Machine-learning estimates for real and hypothetical materials (not first-principles results).

RuP2 [P6222]; ML-r²SCAN; average linear thermal expansion coefficient at 300 K: 5.8 ppm/K
orthorhombic SrGaAl [Pnma], (101) slab; ML-BEEF-vdW, on RPBE's structures; ΔE_ads of H* (DFT, BEEF-vdW): -0.46 eV